| compound | space group | method | electron effective mass m$_{e}$* along the c direction [m_0] |
|---|---|---|---|
| RbNa2Mg5AsSeS8 | P-1 | ML-r²SCAN+rVV10 | 0.85 |
| B$_{12}$H$_{18}$ | R$\bar{3}$, no. 148 | ML-r²SCAN+rVV10 | 1.86 |
| KBa2Na2CuO10 | Cmcm | ML-DFT (r2SCAN) | 5.1 |
| CaCl$_{8}$Rb$_{6}$ | R$\bar{3}$, no. 148 | ML-r²SCAN+rVV10 | 0.45 |
| Fr4Br3Cl | P-1 | ML-r²SCAN+rVV10 | 0.36 |
| Ga$_{2}$O$_{8}$SbTa | Cmmm, no. 65 | ML-DFT (r2SCAN) | 0.35 |
| Au$_{3}$CuS$_{2}$ | R$\bar{3}$m, no. 166 | ML-r²SCAN+rVV10 | 0.34 |
| S$_{4}$Si | P$\bar{4}$c2, no. 116 | ML-DFT (r2SCAN) | 1.28 |
| InO$_{6}$SbZr | P$\bar{3}$1c, no. 163 | ML-DFT (r2SCAN) | 0.44 |
| As$_{2}$Ba$_{3}$Se$_{8}$ | P2$_{1}$/c, no. 14 | ML-r²SCAN+rVV10 | 0.55 |
| F$_{8}$Mo$_{2}$Ra | Immm, no. 71 | ML-r²SCAN+U | 2.55 |
| AlF$_{5}$Sn | Immm, no. 71 | ML-DFT (r2SCAN) | 3.0 |
| RbGdI4 | R3c | ML-r²SCAN+rVV10 | 35 |
| BaK$_{2}$SiTe$_{4}$ | P$\bar{4}$2$_{1}$c, no. 114 | ML-r²SCAN+rVV10 | 0.48 |
| Co$_{7}$O$_{12}$V$_{2}$ | Imma, no. 74 | ML-r²SCAN+U | 7.9 |
| Br$_{2}$Cl$_{5}$Mg$_{2}$Na$_{3}$ | I4/mmm, no. 139 | ML-r²SCAN+U+rVV10 | 0.42 |
| AsMgOY | Pmc2$_{1}$, no. 26 | ML-r²SCAN+rVV10 | 0.75 |
| SrIO4 | I41/a | ML-DFT (r2SCAN) | 2.34 |
| Hf$_{3}$Mg$_{3}$N$_{18}$P$_{6}$W | P$\bar{1}$, no. 2 | ML-DFT (r2SCAN) | 2.08 |
| Cs4Ca3I10 | I4/mmm | ML-r²SCAN+rVV10 | 1.84 |
| Br$_{45}$ClNi$_{7}$Pd$_{7}$W | P$\bar{1}$, no. 2 | ML-r²SCAN+U+rVV10 | 2.71 |
| BaBr$_{6}$Cs$_{4}$ | R$\bar{3}$c, no. 167 | ML-r²SCAN+rVV10 | 0.41 |
| CuO$_{4}$Y$_{2}$ | Cmce, no. 64 | ML-DFT (r2SCAN) | 0.88 |
| C$_{10}$H$_{8}$O$_{2}$ | P$\bar{1}$, no. 2 | ML-DFT (r2SCAN) | 3.1 |
| CsF$_{4}$Fr$_{3}$ | Cmmm, no. 65 | ML-DFT (r2SCAN) | 0.41 |
| AsCr$_{8}$In$_{4}$O$_{24}$Sb$_{3}$ | R3, no. 146 | ML-r²SCAN+U | 1.10 |
| Ag$_{3}$AsO$_{4}$ | C2/c, no. 15 | ML-DFT (r2SCAN) | 0.43 |
| F$_{6}$SrZr | P$\bar{3}$1c, no. 163 | ML-DFT (r2SCAN) | 9.7 |
| Ba$_{4}$BiLaO$_{15}$Ti$_{4}$ | Cmmm, no. 65 | ML-DFT (r2SCAN) | 0.79 |
| CdGeBr4 | C2/m | ML-r²SCAN+rVV10 | 0.59 |
| Cd$_{2}$Cl$_{2}$F$_{5}$Rb$_{3}$ | I4/mmm, no. 139 | ML-DFT (r2SCAN) | 0.56 |
| BaS$_{5}$Th$_{2}$ | P3, no. 143 | ML-r²SCAN+rVV10 | 0.86 |